| crystal | symmetry | theory | predicted band gap [eV] |
|---|---|---|---|
| Fe3NiP | C2/m | ML-r2SCAN | 0.0 |
| strontium scandium rhodium sulfide (SrScRhS4) | P21/c, no. 14 | ML-r2SCAN+rVV10 | 1.1 |